Estimated by a model fitted to DFT

Crystal & Theory & Remark & Result \\
\hline
P63/mmc Hf2S(0001) on P6/mmm AlB2(0001) & estimated r2SCAN+rVV10 & - & ideal work of separation (W_sep) 5.43 J m-2 \\
Ti3AlN(100) on top of MgAl2O4(100) & estimated r2SCAN+rVV10 & this method failed a lab check: work of separation & ideal work of separation (W_sep) 2.45 J m-2 \\
PtSn2(110) on top of CuCl(110) & estimated r2SCAN+rVV10 & this method failed a lab check: work of separation & ideal work of separation (W_sep) 0.66 J m-2 \\
cubic GeTe(110) on top of AlAs(110) & estimated r2SCAN+rVV10 & - & ideal work of separation (W_sep) 0.85 J m-2 \\
Zn(0001)/Mo2C(110) interface & estimated r2SCAN+rVV10 & this method has passed no lab check, and failed one on pairs that react & separation work 3.14 J m-2 \\
VH2(111) on top of K3As(0001) & estimated r2SCAN+rVV10 & this method failed a lab check: work of separation & ideal work of separation (W_sep) 0.56 J m-2 \\
NbB2(0001) on top of Nb6C5(11-1) & estimated r2SCAN+rVV10 & - & ideal work of separation (W_sep) 4.23 J m-2 \\
WC(10-10) on top of NiSb(10-11) & estimated r2SCAN+rVV10 & - & ideal work of separation (W_sep) 3.31 J m-2 \\